# Approximate values from a learned model for known or invented materials (not first-principles results)

We ran an ML model of a dielectric-dependent hybrid with spin–orbit coupling on the β-Al1.25In0.25Ga0.5O3/β-AlIn0.5Ga0.5O3 interface, pseudomorphic on β-Ga2O3(010) (remark: this method failed a lab check) and found that its hole barrier from the first layer into the second is -0.09 eV. When the β-Al1.25In0.5Ga0.25O3/β-Al0.75In0.25GaO3 interface, pseudomorphic on β-Al0.5Ga1.5O3(010) is calculated with an ML model of a dielectric-dependent hybrid with spin–orbit coupling (remark: this method failed a lab check), the hole barrier from the first layer into the second is -0.14 eV. When the BiGaO3/AgTa0.25Nb0.75O3 interface, pseudomorphic on BiIn0.75Lu0.25O3(001) is calculated with an ML model of a dielectric-dependent hybrid with spin–orbit coupling (remark: this method failed a lab check), the hole barrier from the first layer into the second is 0.10 eV. We ran an ML model of a dielectric-dependent hybrid with spin–orbit coupling on the β-Al0.25In0.5Ga1.25O3/β-In0.25Ga1.75O3 interface, pseudomorphic on β-Ga2O3(−201) (remark: this method failed a lab check) and found that its hole barrier from the first layer into the second is 0.23 eV. When the Sr0.5Pb0.5TiO3/YAl0.75Sc0.25O3 interface, pseudomorphic on Ba0.5Pb0.5TiO3(001) is calculated with an ML model of a dielectric-dependent hybrid with spin–orbit coupling (remark: this method failed a lab check), the hole barrier from the first layer into the second is 1.10 eV. We ran an ML model of a dielectric-dependent hybrid with spin–orbit coupling on the BiScO3/Ba0.5Sr0.5ZrO3 interface, pseudomorphic on AgTaO3(001) (remark: this method failed a lab check) and found that its hole barrier from the first layer into the second is 1.30 eV. When the NaNbO3/K0.5Ag0.5TaO3 interface, pseudomorphic on BiScO3(001) is calculated with an ML model of a dielectric-dependent hybrid with spin–orbit coupling (remark: this method failed a lab check), the hole barrier from the first layer into the second is 0.01 eV. When the BaHf0.25Ge0.75O3/YGa0.25Lu0.75O3 interface, pseudomorphic on SrTiO3(001) is calculated with an ML model of a dielectric-dependent hybrid with spin–orbit coupling (remark: this method failed a lab check), the hole barrier from the first layer into the second is -0.60 eV. When the LaSc0.5In0.5O3/CaSnO3 interface, pseudomorphic on Ba0.5Sr0.5Zr0.75Sn0.25O3(001) is calculated with an ML model of a dielectric-dependent hybrid with spin–orbit coupling (remark: this method failed a lab check), the hole barrier from the first layer into the second is 0.68 eV. When β-Al1.5Ga0.5O3/β-Al1.5In0.5O3 on β-In0.25Ga1.75O3(001) is calculated with an ML model of a dielectric-dependent hybrid with spin–orbit coupling (remark: this method failed a lab check), the hole barrier from the first layer into the second is 0.02 eV. We ran an ML model of a dielectric-dependent hybrid with spin–orbit coupling on the AgNbO3/KNbO3 interface, pseudomorphic on PbSnO3(001) (remark: this method failed a lab check) and found that its hole barrier from the first layer into the second is 0.51 eV. When the SrZr0.5Sn0.5O3/KTa0.5Sb0.5O3 interface, pseudomorphic on LaInO3(001) is calculated with an ML model of a dielectric-dependent hybrid with spin–orbit coupling (remark: this method failed a lab check), the hole barrier from the first layer into the second is -0.32 eV.